amorphous Zr51Ta43Y6 oxide
functional: ML-DFT-r2SCAN
remark: a learned potential made the glass
static relative permittivity εr: 21

orthorhombic Li2HgBr4 (001) surface (Pnma, No. 62)
functional: ML-r2SCAN+rVV10
ionisation energy: 7.1 eV

CaVO3 (Cmcm)
functional: ML-PBEsol+U
static relative permittivity: 8

orthorhombic RbSrLiTcBr8 (Fmm2, No. 42)
functional: ML-DFT-HSE06
predicted bandgap energy: 2.7 eV

orthorhombic CsRb2Sm3Te2Se4 (Pmc21, No. 26)
functional: ML-r2SCAN+rVV10
B0: 36 GPa

Sn(100)/1L GaSe
functional: ML-r2SCAN+rVV10
unrelaxed work of adhesion: 0.3 J m⁻²

trigonal MoGeAl (P3212, No. 153)
functional: ML-DFT-HSE06
predicted bandgap energy: 0.0 eV

orthorhombic CoFe2TeSe2 (Pmmn, No. 59), for T = 300 K
functional: ML-DFT-r2SCAN
isotope-pure lattice thermal conductivity (LTC): 4 W/m·K

monoclinic Rb2Na2GeS4 (C2/c, No. 15), sulfur-on-germanium antisite defect (S_{Ge}), under the most favorable growth conditions for the defect
functional: ML-r2SCAN with HSE06 band edges
remark: further charges may be stable
defect formation enthalpy with the Fermi energy at midgap: 1.7 eV

TiPt3 on 6H-SiC(0001)
functional: ML-r2SCAN with HSE06 band edges
remark: this method failed a lab check
Schottky barrier to the conduction band: 1.6 eV

film of CaGeN2(110) on CuGaS2(101)
functional: ML-r2SCAN+rVV10 with HSE06 band edges
valence-band edge of the film above that of the substrate: -0.8 eV

KNb0.5Ta0.5O3/SrGe0.25Ti0.75O3 interface, coherently strained to (001)-oriented KNbO3
functional: an ML model of a dielectric-dependent hybrid + spin-orbit coupling
remark: this method failed a lab check
valence-band edge of the first layer above that of the second layer: -0.2 eV

Fe4Hf2O9 (Cc)
functional: ML-r2SCAN+U
predicted bandgap energy: 1.2 eV

tetragonal Ag2MgSnS4 (I-4, No. 82), silver vacancy (V_{Ag}), under the most favorable growth conditions for the defect
functional: ML-r2SCAN with HSE06 band edges
remark: further charges may be stable
defect formation enthalpy with the Fermi energy at midgap: 0.6 eV

monoclinic Pr6OsO12 (C2, No. 5)
functional: ML-B3LYP
optical dielectric constant: 4.3

orthorhombic Pb3ZrF10 (Cmcm, No. 63)
functional: ML-DFT-r2SCAN
remark: without LO-TO splitting
top zone-centre optical mode: 540 cm⁻¹

monoclinic Sc4CoAu (C2/c, No. 15)
functional: ML-DFT-r2SCAN
intrinsic resistivity at 300 K: 151 μΩ·cm

monoclinic palladium diphosphide (PdP2) (P21/c, No. 14), nitrogen replacing phosphorus (N_{P}), under the most favorable growth conditions for the defect
functional: ML-r2SCAN with HSE06 band edges
remark: further charges may be stable
defect formation enthalpy with the Fermi energy at midgap: 2.2 eV

monoclinic YH12Os2S3 (Cc, No. 9)
functional: ML-DFT-HSE06
predicted bandgap energy: 2.0 eV

monoclinic Ba2PdAg2 (C2/m, No. 12)
functional: ML-DFT-r2SCAN
intraband plasma frequency: 2.8 eV

trigonal LaNpPaSbO2 (P-3m1, No. 164)
functional: ML-DFT-HSE06
predicted bandgap energy: 0.0 eV

LaInO3/BiScO3 on SrZr0.5Hf0.5O3(001)
functional: an ML model of a dielectric-dependent hybrid + spin-orbit coupling
remark: this method failed a lab check
conduction-band edge of the second layer above that of the first layer: -0.8 eV

MgBe6C2N2 (R-3m)
functional: ML-DFT-r2SCAN
hole mass: 0.7 m_0

rhombohedral Zr5MnCo6Ir2Au6 (R-3m, No. 166)
functional: ML-DFT-r2SCAN
intraband plasma frequency: 2.7 eV